Predictions of a model fitted to DFT (not calculations).

With ML-DFT-r2SCAN, we obtain for Re$_{3}$Sr deposited on Al$_{2}$O$_{3}$ (remark: a learned potential made the glass) a unrelaxed work of separation of 1.9 J/m².